formula, theory, remark, work of separation [J/m²]
I4/m Hf5Te4(110) on R-3m Sb(0001), ML-r²SCAN+rVV10, this method failed a lab check, 0.6
film of LaYO₃ (001) on ZnGa₂O₄ (100), ML-r²SCAN+rVV10, this method failed a lab check, 2.7
Im-3m Na(110) on Cmcm BaZnOS(010), ML-r²SCAN+rVV10, this method failed a lab check, 0.4
"P63mc BeO(10-10) on Pca21 ZrO2(110), fit 3", ML-r²SCAN+rVV10, this method failed a lab check, 1.6